Formula, Symmetry, System, Method, Ionization potential [eV]
Nb2SiS10, P21212, "(001) surface, from the bulk band edges", ML-r2SCAN+rVV10, 5.54
Zn2BeO3, No. 9, "(221)-oriented surface, from the bulk band edges", ML-HSE, 7.15